Q: What does ML-DFT (r2SCAN) give for C$_{12}$H$_{12}$N$_2$O$_4$ (space group P-1) (at 300 K)?
A: The isotopically pure lattice thermal conductivity is 1.89 W/(m K).

Task: estimate the ML-DFT (r2SCAN) result for Ca$_5$Y$_2$O$_8$ (space group I-4m2) (at 300 K).
Answer: isotopically pure lattice thermal conductivity 7.5 W/(m K)

Q: What does ML-DFT (r2SCAN) give for MgSiAg$_2$BTe$_2$O$_3$ (space group P-1)?
A: The mean lattice thermal conductivity with one isotope of each element at 300 K by the Boltzmann equation in r2SCAN is 1.47 W/(m K).

Q: What does ML-DFT (r2SCAN) give for CsKPbO$_3$ (space group Cmcm)?
A: The mean lattice thermal conductivity with one isotope of each element at 300 K by the Boltzmann equation in r2SCAN is 1.52 W/(m K).

Task: estimate the ML-DFT (r2SCAN) result for CaPdF$_4$ (space group I4/mcm) (at 300 K).
Answer: isotopically pure lattice thermal conductivity 6.0 W/(m K)

Task: estimate the ML-r2SCAN+U result for Y$_4$CoCr$_3$O$_{12}$ (space group P-1) (at 300 K).
Answer: isotopically pure lattice thermal conductivity 9.9 W/(m K)

Task: estimate the ML-DFT (r2SCAN) result for Ga$_2$Ti$_4$O$_{11}$ (space group C2/c) (at 300 K).
Answer: isotopically pure lattice thermal conductivity 3.9 W/(m K)

Q: What does ML-DFT (r2SCAN) give for As$_2$ZnC$_3$ (space group Imm2) (at 300 K)?
A: The isotopically pure lattice thermal conductivity is 44 W/(m K).